Neural-network predictions for real and hypothetical materials.

Within ML-DFT-r2SCAN, MgPdCuZn (P-1) is found to have a smallest intraband plasma frequency of 6.83 eV.
Within ML-DFT-r2SCAN, tetragonal Ba2IrSn8 (P4/mmm, No. 123) is found to have a smallest intraband plasma frequency of 2.47 eV.
monoclinic Ce6Pt11In14 (C2/m, No. 12) was studied in ML-DFT-r2SCAN, where its smallest intraband plasma frequency equals 1.36 eV.
orthorhombic Ti6Rh5Pd (Immm, No. 71) was studied in ML-DFT-r2SCAN, where its smallest intraband plasma frequency equals 3.41 eV.
tetragonal CeSn2Ru2 (I4/mmm, No. 139) was studied in ML-DFT-r2SCAN, where its smallest intraband plasma frequency equals 2.56 eV.
orthorhombic Ba2LaMg (Pnna, No. 52) was studied in ML-DFT-r2SCAN, where its smallest intraband plasma frequency equals 1.30 eV.
monoclinic BiRu4S8 (C2/m, No. 12) was studied in ML-DFT-r2SCAN, where its smallest intraband plasma frequency equals 0.67 eV.
Within ML-r2SCAN+rVV10, orthorhombic La3SbTe2 (Immm, No. 71) is found to have a smallest intraband plasma frequency of 4.05 eV.
Within ML-DFT-r2SCAN, orthorhombic Mg6Ir5In (Cmmm, No. 65) is found to have a smallest intraband plasma frequency of 4.24 eV.
Within ML-DFT-r2SCAN, orthorhombic ZrAg2Cu (Pmmn, No. 59) is found to have a smallest intraband plasma frequency of 3.25 eV.
Within ML-DFT-r2SCAN, C2PtSi2 (P4/mbm) is found to have a smallest intraband plasma frequency of 2.06 eV.
Within ML-DFT-r2SCAN, orthorhombic Sr2AgPtZn (Imm2, No. 44) is found to have a smallest intraband plasma frequency of 3.36 eV.